Surrogate-model predictions

We ran estimated r2SCAN+rVV10 on hexagonal MnSb(10-10) covered by 3C-Ag(111) and found that its work of separation is 1.39 J m-2.
When cubic InAs(100) covered by cubic CsPbBr3(100) is calculated with estimated r2SCAN+rVV10, the work of separation is 0.69 J m-2.
When I4/mmm ZrH2(101) on Cm ScAl3N4(010) [wurtzite (11-20)] is calculated with estimated r2SCAN+rVV10 (remark: this method failed a lab check: work of separation), the work of separation is 1.53 J m-2.
We ran estimated r2SCAN+rVV10 on cubic KCl(110) covered by cubic PbTe(110) and found that its work of separation is 0.54 J m-2.
When orthorhombic BiTaO4(100) covered by orthorhombic Ag3Sn(100) is calculated with estimated r2SCAN+rVV10 (remark: this method failed a lab check: work of separation), the work of separation is 0.96 J m-2.
When cubic ScSe(100) covered by cubic Pd13Te3(100) is calculated with estimated r2SCAN+rVV10, the work of separation is 2.35 J m-2.
When tetragonal Pt2Si(100) covered by full-Heusler Co2FeAl(100) is calculated with estimated r2SCAN+rVV10, the work of separation is 3.67 J m-2.
When monoclinic ZnV2O6(201) covered by rhombohedral AgInO2(11-20) is calculated with estimated r2SCAN+rVV10, the work of separation is 0.96 J m-2.
When hexagonal InGaO3(0001) covered by cubic SrMg(110) is calculated with estimated r2SCAN+rVV10 (remark: this method failed a lab check: work of separation), the work of separation is 2.9 J m-2.
When α-GaF3(01-12) covered by B2 NdHg(110) is calculated with estimated r2SCAN+rVV10 (remark: this method failed a lab check: work of separation), the work of separation is 1.94 J m-2.
When tetragonal InGaAs2(100) [zincblende (110)] covered by orthorhombic CaCl2(110) is calculated with estimated r2SCAN+rVV10, the work of separation is 0.33 J m-2.
We ran estimated r2SCAN+rVV10 on antifluorite K2Te(111) covered by hexagonal LaCu2(0001) (remark: this method failed a lab check: work of separation) and found that its work of separation is 0.48 J m-2.
When cubic Si(111) covered by orthorhombic PdSi(111) is calculated with estimated r2SCAN+rVV10 (remark: this method failed a lab check: work of separation), the work of separation is 2.52 J m-2.
We ran estimated r2SCAN+rVV10 on cubic RbH(100) covered by cubic CsBr(110) and found that its work of separation is 0.29 J m-2.
When CsCl-type ErMg(100) covered by cubic Fe4N(111) is calculated with estimated r2SCAN+rVV10, the work of separation is 3.34 J m-2.
When cubic CoGa(110) covered by hexagonal V2AlC(0001) is calculated with estimated r2SCAN+rVV10, the work of separation is 4.75 J m-2.